Predictions of a model fitted to DFT for possibly hypothetical materials (not first-principles results):

3R-CuCrO2 (1-102) on a tetragonal Cu2ZnSnSe4 (100) substrate by ML-r2SCAN+rVV10 with HSE06 band edges → valence offset (film less substrate) -0.64 eV
Na3CeY2O6 (Pmmm) by ML-r2SCAN+U → hole mass 38 m_e
monolayer GaTe on NiSi2(110) by ML-r2SCAN+rVV10 → unrelaxed work of separation 0.34 J/m²
ordered Hf0.25Ti0.75P (Fmm2, #42) by ML-HSE06 → predicted band gap 0.00 eV
junction between Si0.5625Ge0.4375 and Si0.75Ge0.25 grown on GaAs(001) by ML-HSE06 + SOC (remark: this method failed a lab check) → electron barrier from the first layer into the second -0.17 eV
BiYSrSe4 (P2/m, #10) by ML-r2SCAN+rVV10 → predicted band gap 1.65 eV
orthorhombic AgCuS (010) on a tetragonal Cs2HgO2 (001) substrate by ML-r2SCAN+rVV10 with HSE06 band edges → valence offset (film less substrate) -0.45 eV
KC4O2N2H3S (C2/m) by ML-r2SCAN → hole mass 4.7 m_e
ScYRb3PS7 (Cc, #9) by ML-HSE06 → predicted band gap 2.94 eV
trigonal ZrS2 (0001) grown on cubic SrF2 (111) by ML-r2SCAN+rVV10 (remark: this method failed a lab check) → work of separation 0.27 J/m²
Al3CuAs2Te2 (P-4m2, #115), migration of the Te vacancy, ion charge: 2, path: the easiest by ML-r2SCAN on a learned potential's paths → migration barrier 1.26 eV
junction between SrHf0.75Ti0.25O3 and Ba0.5Pb0.5TiO3 grown on PbSnO3(001) by an ML model of a dielectric-dependent hybrid + SOC (remark: this method failed a lab check) → hole barrier from the first layer into the second -1.07 eV
Si0.67Ta0.26Ti0.07O2.13 glass by an ML model of a learned potential → density 3.49 g/cm³
Al3Mn3La6Ge2Se2S18 (P23, #195) by ML-r2SCAN → predicted band gap 2.13 eV
BaIn2P4O14 (C2/c, #15) by ML-r2SCAN → hole mass 6.8 m_e
V2PbO7 (P21, #4) by ML-r2SCAN+U (remark: without LO-TO splitting) → top optical phonon 1011 cm-1
Cu (001)/Mg-terminated KMgF3 (001) interface by ML-r2SCAN+rVV10 with HSE06 band edges → electron barrier 4.51 eV
SiAs2Se5 (P21/c, #14) by ML-r2SCAN → hole mass 1.79 m_e
orthorhombic Y3Ge5 (011) on t-ZrO2 (101) by ML-r2SCAN+rVV10 with HSE06 band edges (remark: this method failed a lab check) → electron barrier 1.45 eV
Li4ThW4O16 (I41/a) by ML-r2SCAN → hole mass 11.2 m_e
KP3O8 (Pnma, #62), (011) surface, from the bulk band edges by ML-HSE06 → ionization energy 8.78 eV
amorphous Ge30Si29Ga23Ti18 oxide by ML-r2SCAN+rVV10 (remark: a learned potential made the glass) → formation energy -2.40 eV/atom
Cu4Ga2La2Sr2TeS9 (P-1, #2) by ML-HSE06 → predicted band gap 2.14 eV
SnBa2CsSe4Br (P1, #1) by ML-r2SCAN and r2SCAN+rVV10 → static permittivity 10.3